formula; method; remark; density (d) [g cm⁻³]
amorphous In60Si10Y30; ML-r²SCAN+rVV10; a learned potential made the glass; 6.02
Ge30Se33S37 glass (at.%); ML-r²SCAN+rVV10; a learned potential made the glass; 3.32
amorphous Hf54Y32B14 oxynitride with 13% N; ML-r²SCAN+rVV10; a learned potential made the glass; 7.42
glassy Zr61Cu39 (at.%); ML-DFT-r2SCAN; a learned potential made the glass; 7.16
In34Y33Te33 glass (at.%); ML-r²SCAN+rVV10; a learned potential made the glass; 5.79
Ge15Sb43Se42 glass (at.%); ML-r²SCAN+rVV10; a learned potential made the glass; 5.33
amorphous Si47Se35Nb18; ML-r²SCAN+rVV10; a learned potential made the glass; 3.92
amorphous N68Si16P8W8; ML-DFT-r2SCAN; a learned potential made the glass; 4.78
amorphous Ga16Ge11Se73; ML-r²SCAN+rVV10; a learned potential made the glass; 4.39
Al35Se38S27 glass (at.%); ML-r²SCAN+rVV10; a learned potential made the glass; 3.34
Al2O3–TiO2 glass (96.1 mol% Al2O3, 3.9 mol% TiO2); ML-r²SCAN+rVV10; a learned potential made the glass; 3.20
Ga2O3–In2O3–SnO2–ZnO glass (55.6 mol% Ga2O3, 15.4 mol% In2O3, 18.8 mol% SnO2, 10.3 mol% ZnO); ML-r²SCAN+rVV10; a learned potential made the glass; 5.80
amorphous Ti75Ge16Al9 oxide; ML-r²SCAN+rVV10; a learned potential made the glass; 3.91
amorphous S53Ge14Se33; ML-r²SCAN+rVV10; a learned potential made the glass; 3.04
glassy Y70Ca30; ML-DFT-r2SCAN; a learned potential made the glass; 3.49
SnO2–Ga2O3 glass (95.3 mol% SnO2, 4.7 mol% Ga2O3); ML-r²SCAN+rVV10; a learned potential made the glass; 6.49